Predictions of a model fitted to DFT for real and hypothetical materials (not simulated directly).

amorphous silver-germanium-antimony-tellurium (8 at.% Ag, 25 at.% Ge, 14 at.% Sb and 53 at.% Te) was studied in ML-r2SCAN+rVV10 (remark: a learned potential made the glass), where its density equals 5.91 g/cc.
Within ML-HSEsol, Zn2SeS (P3m1) is found to have a low-frequency dielectric constant of 8.6.